Estimates, from a fitted model

Columns: ML-estimated fundamental gap [eV]; ML-estimated Debye temperature [kelvin]; ML-estimated highest phonon frequency [THz]; ML-estimated bulk modulus K [GPa]
In₂Zn₂Te₅ = 1.55 181 5.9 32.9
Cs2BrRh(CN)6 = 5.78 175 65 16.8
Cr2B3HO8 = 3.51 738 61 141
H₃Ga = 5.73 257 76 8.8
IrTiAs = 1.55 320 7.9 179
ZnAl2Se3Te = 3.01 260 11 45.3
VAg3S4 = 1.28 178 14 30.9
S₀.₆Te₀.₄ = 1.69 170 11 15.8
Mn3Sr1.75Ba0.25O8 = 1.79 463 21 130
Eu₁.₈Pr₀.₂O₃ = 3.86 359 17 136
Si₀.₈₉Ga₀.₁₁ = 0.92 524 15 89
KSnAsSe5 = 1.60 161 8.7 17.8
Ga0.89Sb1.11Se0.003 = 0.57 259 7.0 55
GaCdNa₃Se₄ [P2₁/c, no. 14] = 2.50 198 8.3 28.5
Ba2P2Te2O11 [P21/m] = 4.59 297 32 51
AlBBr₅C₃S₂ [P1̄, no. 2] = 3.40 146 48 9.6
RuSi₀.₅₄Ge₀.₄₆ = 0.20 430 12 198
O₁.₉₁₇₄Sc₀.₂₈Zr₀.₇₂ = 5.10 586 23 179
Zn₀.₀₆Mn₂.₉₄O₄ = 2.12 490 20 167
Co0.97Ca0.03O = 2.88 503 12 172
C₀.₃Si₀.₇O₂ = 8.18 513 46 38.0
MgAl2Te4 = 2.67 203 10 32.2
Rb1.56Ni0.5Ti7.5O16 = 2.61 529 27 139
BiCuOS₀.₃Se₀.₇ = 0.86 254 13 84